Rough figures, taken from calculations and perturbed at random

Formula; Symmetry; Case; Method; Remark; Result
silicon; -; Se at a Si site; approximate HSE06; -; transition level for +2/+1 relative to the VBM 0.46 eV
3C-SiC; -; B_C-B_C pair; approximate HSE06; at or just beyond a band edge in HSE06; transition level above valence band (+4/+1) 0.27 eV
HfZrO4; Pc; Mg substituting for Hf adjacent to Sr occupying one Hf site, an ordered alloy; approximate HSE06; "the host may rearrange around Mg_Hf–Sr_Hf(+2); the host may rearrange around Mg_Hf–Sr_Hf(+1)"; ε(+2/+1) − E_V 0.8 eV
diamond; -; complex of substitutional P on the C site and the C interstitial at nearest-neighbour separation; approximate HSE06; "P_C–C_i(+1) is lower with its parts further apart; the host may rearrange around P_C–C_i(-1)"; thermodynamic +1/-1 level above the valence band 2.01 eV
monoclinic HfO2; -; substitutional Sc on the Hf sublattice next to a V_O vacancy; approximate HSE06; -; energy of the +1/0 transition above the valence band top 4.18 eV
InGaZnO4; P2/m; nearest-neighbor pair of interstitial oxygen and hafnium in place of one indium atom, an ordered alloy; approximate HSE06; -; transition level above valence band (+1/-1) 2.74 eV
wurtzite AlN; P63mc; interstitial N; approximate HSE06; -; thermodynamic -1/-3 level above the valence band 5.37 eV
fluorite CaF2; -; La substituting for Ca; approximate HSE06; the host may rearrange around La_Ca(-1); transition level for 0/-1 relative to the VBM 8.81 eV
α-quartz SiO2; -; nearest-neighbor pair of a missing O atom and N at an O site; approximate HSE06; "N_O–v_O(+1) has rearranged away from the named sites; N_O–v_O(0) has rearranged away from the named sites"; transition level above valence band (+1/0) 3.5 eV
β-Ga2O3; -; complex of one C atom in place of a host O atom and substitutional C on the O site at nearest-neighbour separation; approximate HSE06; -; transition level above valence band (+1/-1) 3.29 eV
diamond-cubic Ge; -; complex of an In_Ge substitution and a fluorine atom at an interstitial site; approximate HSE06; -; position of the 0/-2 level above the VBM 0.16 eV
zinc-blende ZnSe; -; H interstitial paired with an interstitial H atom at nearest-neighbour distance; approximate HSE06; -; transition level above valence band (+2/0) -0.47 eV
wurtzite ZnO; -; N substituting for O and substitutional Ag on the Zn site on neighbouring sites; approximate HSE06; at or just beyond a band edge in HSE06; thermodynamic -1/-2 level above the valence band 2.54 eV
BN; F-43m; complex of a vacancy left by a missing B atom and Be substituting for B at nearest-neighbour separation; approximate HSE06; Be_B–v_B can rearrange into a lower defect; (-1/-2) level measured from the valence band maximum 2.92 eV
cubic Y2O3; Ia-3; first-neighbour pair formed by substitutional Hf on the Y site and Zr substituting for Y; approximate HSE06; -; ε(0/-1) referenced to the valence band edge 5.32 eV
alpha-Al2O3; R-3c; one Zn atom in place of a host Al atom adjacent to Zn substituting for Al; approximate HSE06; -; transition level above valence band (+1/0) 0.5 eV